# Learned estimates of DFT results for possibly hypothetical materials (not simulated directly)

ML-DFT-r2SCAN predicts that Al1 Co14 Cr1 (P4/mmm, tetragonal) has a spin polarisation of current of 35 %.
ML-DFT-r2SCAN predicts that Mg1 Ni4 Sc1 (F-43m, cubic) has a spin polarisation of current of -5 %.
ML-DFT-r2SCAN gives Ru2 Ta2 Y1 (I4/mmm, tetragonal) a spin polarisation of current of 0 %.
ML-DFT-r2SCAN predicts that Cr1 N10 Ti1 Zr6 (Cmcm, orthorhombic) has a spin polarisation of current of -13 %.
ML-DFT-r2SCAN gives Co1 Ni2 Si1 (R-3m, rhombohedral) a spin polarisation of current of 38 %.
ML-DFT-r2SCAN predicts that Ge2 Mn1 Zr6 (P-62m, hexagonal) has a spin polarisation of current of 20 %.
ML-DFT-r2SCAN predicts that Co1 Ni6 Ti5 (Immm, orthorhombic) has a spin polarisation of current of -2 %.
ML-DFT-r2SCAN gives Ag1 Ta1 V1 (Imma, orthorhombic) a spin polarisation of current of 2 %.
ML-DFT-r2SCAN gives Cr1 Mn2 Te4 (C2/m, monoclinic) a spin polarisation of current of 100 %.
ML-r2SCAN+U predicts that Ag2 Cu1 Ir1 O4 (P2/m, monoclinic) has a spin polarisation of current of -70 %.
ML-DFT-r2SCAN gives Zr2NiGe (P21/m) a spin polarisation of current of 13 %.
ML-r2SCAN+U gives Ag1 Cu2 O28 Pu1 Ru8 (P-6m2, hexagonal) a spin polarisation of current of 5 %.
ML-DFT-r2SCAN predicts that Eu5 Li6 Sn9 (Cmcm, orthorhombic) has a spin polarisation of current of -15 %.
ML-DFT-r2SCAN predicts that Co10 Cu3 Hf11 Sb6 (P21/m, monoclinic) has a spin polarisation of current of 20 %.
ML-r2SCAN+U gives CaCu3NiRu3Pd12 (R-3) a spin polarisation of current of 19 %.
ML-DFT-r2SCAN gives Fe2 Ni1 Pd4 Pt2 (Pmmn, orthorhombic) a spin polarisation of current of 64 %.